Estimates, from a fitted model

For each compound: ML-estimated lattice contribution to the thermal conductivity [W/(m K)]; ML-estimated linear thermal expansion coefficient [ppm/°C]; ML-estimated Young's modulus [GPa]; ML-estimated thermal conductivity [W/(cm K)]
Bi3GeSbSe7 [P-3m1]: 0.67 15.9 54 0.0066
Ce0.91Fe4Bi11.3715P0.5985: 0.9 16.8 72 0.0080
Sr0.94Pd3.6Pt0.4Sb12.08: 1.1 13.6 78 0.0387
ErHfSb6: 1.6 13.5 77 0.103
AgSb6Ru: 1.1 12.0 85 0.0154
Sn0.9824Se0.05S0.95: 1.0 15.3 48.3 0.0119
Sr0.846Ca0.094Fe4Sb12.08: 1.6 14.0 121 0.0178
CuIn0.37Al0.63Te2: 4.1 8.9 58 0.0272
TlSbTe2S6: 0.73 19.9 31.3 0.0073
TiSnSe: 4.1 14.2 130 0.0492
Pr0.9Fe3.88Mn0.12As12: 3.0 11.2 200 0.0293
CsZnBi: 1.2 24.2 31.3 0.0143
YSn2Co3: 4.7 11.6 173 0.065
GaPAu5: 0.72 16.2 52 0.173
Yb0.94Fe4H1.207Sb10.863: 1.4 13.9 120 0.0142
Ce0.91Fe2.08Os1.92Sb11.97: 1.6 11.1 147 0.0188
SrGe2P2: 4.7 11.6 90 0.0368
SiNiRu2: 8.0 9.4 264 0.219
Ca(HgP)2: 1.4 16.0 73 0.0216
Ba3Nd2(PS4)4: 0.8 14.0 44.3 0.0093
SrAsGe2: 1.6 13.9 73 0.051
In2GaBiSe6: 0.8 11.7 42.9 0.0057
Ba3InSb3: 0.74 15.6 44.7 0.0077
EuTi9O17: 3.5 9.2 201 0.0259